Estimates, from a fitted model

For each compound: ML-estimated E_g [eV]; ML-estimated atomic volume [Å³/atom]; ML-estimated thermal conductivity [W/(m K)]; ML-estimated Young's modulus [GPa]
Na0.9Ag0.1SbSe2 (No. 225): 1.3 26.7 0.65 34.1
Ba0.9Sr1.1ZnWO6 (I4/m): 3.6 12.97 2.19 144
Ca0.25Mg0.75InBr3: 2.8 30.0 0.57 25.7
Tb0.92Tl0.08In3S6: 1.3 22.1 1.03 71
Cu3Fe2Ce6S6O27: 2.9 13.35 2.16 94
Bi2CuRb4Br12: 1.7 34.8 0.350 18.3
BiGd4SbS9: 1.6 23.0 0.65 75
Na0.04Li1.96HfTeO6: 4.1 10.70 3.80 209
Na1.95K0.05PtTeO6 (No. 148): 2.2 12.54 3.58 100
HoNaCs2S3: 3.3 31.0 0.67 34.5
Mg2V2WO10: 2.9 11.95 2.86 133
Br2OSe: 3.4 27.4 0.89 14.0
Gd4AlSbS9: 2.3 22.2 0.76 76
Hg0.7S0.8Al0.3P0.2: 2.2 23.5 0.61 38.8
K2Au0.8Zn0.2AsS4: 2.1 26.8 0.75 26.3
Cs2AgBiBr1.2I4.8: 2.0 41.9 0.284 21.0